Compound  Space group  Method  Result
Mg2In2Te4S  P-3m1  ML-HSE06 hybrid DFT  sub-gap reflectivity R 0.214
Ca4Pt3  C2/c, no. 15  ML-r2SCAN meta-GGA  cohesive energy 4.51 eV per atom